Estimates, from a fitted model

ML-estimated energy of formation [eV/atom]:
Y3Al11 (Immm, No. 71): -0.41
KPr3: 0.02
Sc9Tl3Ga3SiC3: -0.72
LiAlF4: -3.72
SrAs2: -0.82
Al2Sb: -0.06
Nb3Fe: -0.05
Ga3Zr3N7: -1.21
S3Si (Pm-3n, No. 223): -0.62
Sr5Zr2N6: -1.25
TaSe4: -0.58
OsCl4: -0.57
InFeSe3: -0.51
HfSi3: -0.46
TlTbS2: -1.67
GdIr0.2Pt1.8: -1.02